These calculated values have been blurred a little, so none is exact.

The approximate HSE06 (+7/+5) charge transition level below the CBM for the Ta-C pair (Ta(Hf)–C(O)) in polar orthorhombic hafnium dioxide (Pca2₁, #29) (remark: C_O–Ta_Hf(+7) may not be converged; the host may rearrange around C_O–Ta_Hf(+5)) is about 4.50 eV.
Based on approximate HSE06, the (+1/-1) charge transition level below the CBM for the H-vacancy pair (Hᵢ–Vac(Te)) in zinc-blende cadmium telluride is estimated at about 0.03 eV.
Based on approximate HSE06, the (+3/+2) charge transition level below the CBM for P on Si's site next to a vacancy of Si in ZrSiO4 (I41/amd) (remark: the host may rearrange around P_Si–v_Si(+3); P_Si–v_Si(+3) has rearranged away from the named sites; the host may rearrange around P_Si–v_Si(+2); P_Si–v_Si can rearrange into a lower defect; a lower state of P_Si–v_Si(+2) may be missing; a lower state of P_Si–v_Si(+3) may be missing) is estimated at about 5.76 eV.
The (-1/-2) charge transition level below the CBM obtained with approximate HSE06 for Sc on Al's site next to a vacancy of Al in wurtzite AlN (P63mc) (remark: Sc_Al–v_Al can rearrange into a lower defect) is about 3.22 eV.
For C on Ga's site next to C on N's site in wurtzite GaN (P63mc) (remark: the host may rearrange around C_Ga–C_N(+3)), we find the approximate HSE06 (+3/+1) charge transition level below the CBM to be 3.1 eV.
Q: What is the approximate HSE06 (+1/0) charge transition level below the CBM for B on Si's site next to C on Si's site in 3C-SiC (F-43m)? A: about 1.98 eV.
Turning to the Mg-Al pair (Mg(Hf)–Al(Hf)) in monoclinic hafnium dioxide (P2₁/c, #14) (remark: the host may rearrange around Al_Hf–Mg_Hf(0); the host may rearrange around Al_Hf–Mg_Hf(-1)), the approximate HSE06 (0/-1) charge transition level below the CBM amounts to 5.16 eV.
Result for the O-vacancy pair (Oᵢ–Vac(Si)) in 4H-silicon carbide (remark: v_Si–O_i(0) can rearrange into a lower defect; v_Si–O_i can rearrange into a lower defect), approximate HSE06 level, (0/-1) charge transition level below the CBM: 1.3 eV.
The (0/-2) charge transition level below the CBM that approximate HSE06 assigns to the W-Sn pair (W(Hf)–Sn(Hf)) in baddeleyite-type hafnium dioxide is 1.2 eV.
